Output of a DFT surrogate for known or invented materials (not calculations):

[ML-r2SCAN+rVV10] a-Ge43P5Te15Se37 (remark: a learned potential made the glass): density = 4.80 g/cm³
[ML-r2SCAN+rVV10] amorphous Ge62S34Te4 (remark: a learned potential made the glass): density = 4.24 g/cm³
[ML-r²SCAN] amorphous Mn43Co31Si26 alloy (remark: a learned potential made the glass): density = 6.50 g/cm³
[ML-r2SCAN+rVV10] a-(Ta2O5)0.429(TeO2)0.314(HfO2)0.257 (remark: a learned potential made the glass): density = 7.32 g/cm³
[ML-r2SCAN+rVV10] a-(SnO2)0.85(ZrO2)0.15 (remark: a learned potential made the glass): density = 6.38 g/cm³
[ML-r²SCAN] amorphous Ti68Zr24Cu8 alloy (remark: a learned potential made the glass): density = 5.41 g/cm³
[ML-r2SCAN+rVV10] a-(ZrO2)0.907(Lu2O3)0.055(Al2O3)0.038 (remark: a learned potential made the glass): density = 5.76 g/cm³
[ML-r2SCAN+rVV10] amorphous Al63La37 oxide (remark: a learned potential made the glass): density = 4.55 g/cm³